Surrogate-model predictions

{"formula": "AlAs", "sg": "F-43m", "case": "C migration by the vacancy mechanism, zinc-blende, on As's site, paired with a vacancy of As, charge 0", "xc": "ML-estimated HSE06", "migration barrier [eV]": 2.63}
{"formula": "zinc blende ZnSe", "sg": "F4̄3m", "case": "vacancy-assisted diffusion of substitutional sulfur on selenium sites, charge state +2", "xc": "surrogate r2SCAN", "migration barrier [eV]": 1.54}
{"formula": "zinc blende gallium phosphide", "sg": "F4̄3m", "case": "ruthenium hopping between interstitial positions, charge state +1", "xc": "ML-r2SCAN", "migration barrier [eV]": 0.94}
{"formula": "rhombohedral LAO", "sg": "R3̄c", "case": "silicon hopping between interstitial positions, charge state +2", "xc": "ML-predicted r2SCAN", "migration barrier [eV]": 1.64}
{"formula": "ordered zinc blende Si₀.₅Ge₀.₅", "sg": "F4̄3m", "case": "niobium hopping between interstitial positions, charge state +4", "xc": "surrogate r2SCAN", "migration barrier [eV]": 1.87}
{"formula": "ZnS", "sg": "F-43m", "case": "Sn migration by the interstitial mechanism, zinc-blende, charge 0", "xc": "surrogate r2SCAN", "migration barrier [eV]": 0.76}
{"formula": "orthorhombic nickel monosilicide", "sg": "Pnma", "case": "vacancy-assisted diffusion of substitutional iron on nickel sites", "xc": "ML-r2SCAN", "migration barrier [eV]": 2.59}
{"formula": "β-silicon nitride", "sg": "P6₃/m", "case": "selenium hopping between interstitial positions, charge state +1", "xc": "surrogate r2SCAN", "migration barrier [eV]": 0.34}
{"formula": "zircon-type hafnium silicate", "sg": "I4₁/amd", "case": "vacancy-assisted diffusion of substitutional iodine on oxygen sites, charge state +1", "xc": "ML-estimated r2SCAN", "migration barrier [eV]": 4.18}
{"formula": "α-quartz germania", "sg": "P3₁21", "case": "phosphorus hopping between interstitial positions, charge state +3", "xc": "ML-predicted r2SCAN", "migration barrier [eV]": 1.59}
{"formula": "4H-silicon carbide", "sg": "P6₃mc", "case": "phosphorus hopping between interstitial positions, charge state 0", "xc": "ML-predicted r2SCAN", "migration barrier [eV]": 1.43}
{"formula": "bulk 2H-tungsten disulfide", "sg": "P6₃/mmc", "case": "silicon hopping between interstitial positions, charge state -2", "xc": "estimated r2SCAN", "migration barrier [eV]": 1.15}
{"formula": "diamond-cubic silicon", "sg": "Fd3̄m", "case": "manganese hopping between interstitial positions, charge state +2", "xc": "ML-r2SCAN", "migration barrier [eV]": 0.8}
{"formula": "tetragonal tin monoxide", "sg": "P4/nmm", "case": "tantalum hopping between interstitial positions, charge state +5", "xc": "estimated r2SCAN", "migration barrier [eV]": 1.44}
{"formula": "wurtzite zinc oxide", "sg": "P6₃mc", "case": "silver hopping between interstitial positions, charge state +2", "xc": "ML-predicted HSE06", "migration barrier [eV]": 0.57}
{"formula": "bixbyite scandia", "sg": "Ia3̄", "case": "vacancy-assisted diffusion of substitutional carbon on oxygen sites, charge state -2", "xc": "ML-HSE06", "migration barrier [eV]": 3.09}